Machine-learning estimates, not calculations

Q: What does ML-r2SCAN+rVV10 give for P-4m2 InGaAs2(100) [zincblende (110)] on Pnnm In4Se3(010)?
A: The work of separation is 0.48 J m⁻².